{"formula": "Sn₃BaO₄", "sg": "P6̄2c", "case": "(202̄3) face", "xc": "ML-r2SCAN meta-GGA", "E_surf [J m-2]": 0.5}
{"formula": "Y₂Mg₆N", "sg": "P4/mmm", "case": "(111) face", "xc": "ML-r2SCAN meta-GGA", "E_surf [J m-2]": 0.9}